Approximate values from a learned model for known or invented materials (not simulated directly)

At the ML-r2SCAN level, orthorhombic Ti₂Si₃S(010) surface (Cmcm) shows an electron work function of 4.98 eV.

At the ML-r2SCAN level, the (21-31) surface of Sc2GaAl3 (R-3m) shows an electron work function of 3.77 eV.